ML-r2SCAN+rVV10 gives SrCa7Ge8Te20 (space group P1) an E_coh of 3.6 eV per atom.

ML-r2SCAN+rVV10 with HSE06 band edges predicts that Si on Te's site in GaTe (space group I-42d) (in the growth that favours it most) (remark: further charges may be stable) has a formation energy at the VBM for charge state -1 of 2.1 eV.

ML-r2SCAN+SOC predicts that KRbZnPt2O6 (space group P-1) has a spin-splitting strength α in the conduction band of 0.000 eV Å.

ML-r2SCAN meta-GGA gives KAs3O8 (space group C2/m, No. 12) an ε_ion of 6.

ML-r2SCAN meta-GGA predicts that SrLaTiGa4Rh3 (space group P3m1, No. 156) has a reflectance at a wavelength of 633 nm of 54 %.

ML-r2SCAN+SOC gives Ta2SiPdGe2 (space group I-42d, No. 122) a valence-band spin-splitting energy of 12.7 meV.

ML-r2SCAN meta-GGA predicts that FeSn2Ge (space group P4_2/mnm, No. 136) has a spectral width of the hyperbolic regime of 0.00 eV.

ML-r2SCAN+rVV10 gives the VC (001) (rock salt type)–Ni (111) interface an equilibrium interfacial distance d0 of 1.7 Å.

ML-r2SCAN shifted to the HSE06 gap gives AgInCr4S8 (space group F-43m, No. 216) an index of refraction n for 589 nm light of 3.4.

ML-r2SCAN+U and HSE06 predicts that Li3Sc4V3InSe12 (space group P4mm, No. 99) has a maximum polar LO phonon wavenumber of 353 cm-1.

ML-r2SCAN meta-GGA gives HfTi4Fe5 (space group P4/mmm, No. 123) a B of 196 GPa.

ML-r2SCAN meta-GGA predicts that K2CeUN4 (space group P2/m, No. 10) has a valence-band separation Ev1 − Ev2 of 0.45 eV.

ML-r2SCAN meta-GGA predicts that TiMn2Mo6 (space group P-1) has an optical dielectric constant (imaginary part, 633 nm) of 31.

ML-r2SCAN+SOC gives LiHfSbSe4 (space group Imma, No. 74) a r²SCAN energy gap with spin-orbit interaction of 0.6 eV.

ML-r2SCAN+rVV10 predicts that MoMn2 (space group I4/m, No. 87) has a net magnetic moment μ of 0.00 μB per atom.

ML-r2SCAN+rVV10 predicts that Ti3Se4 (10-10) deposited on Na (100), lattice match 3 has a contact potential difference Φ(film) − Φ(substrate) of 1.7 eV.